Estimates, from a fitted model

Columns: ML-estimated formation enthalpy [eV/atom]; ML-estimated point of fusion [K]; ML-estimated incompressibility [GPa]; ML-estimated atomic volume [Å³]
MnLi, -0.01 903 36.6 16.1
SiH₂ (Fm3̄m, No. 225), 0.08 288 8.6 14.2
ScBr₃, -2.0 1009 15.5 30
Cu₄Sb₃ (Immm, No. 71), -0.04 874 80 18.4
WBrNO₇, -0.75 564 24.7 14.6
CRb₂, 0.14 741 12.0 38
Ti₀.₉Al₀.₁, -0.12 1654 103 17.3
ZnH₂, 0.04 417 23.2 11.1
RuAs3, -0.35 1416 134 18.1
SnAu₃, -0.10 885 116 18.3
Al₃Ce₄, -0.43 1131 46.2 27
ScO, -3.2 2720 173 11.3
TaI₅, -0.47 659 11.2 39
BaSH2O5, -2.0 879 41.5 12.3
Ag₆Sm₄Ge₃O₁₅, -2.1 1471 108 14.2
EuGd2In2O7, -3.0 2038 147 14.3
Ni₁₇Se₄, -0.12 1299 159 12.1
NdKCs₂Cl₆, -2.5 1123 17.6 36
Pr2Ge2O7, -2.9 1709 126 13.5
Cd₂Ge (Fm3̄m, No. 225), 0.01 719 59 23
Mn₂Yb, -0.10 1282 67 18.1
Zn₂Eu, -0.34 966 43.0 23
PbPt₂, -0.19 1348 155 18.5
SbTeBr, -0.33 675 22.9 32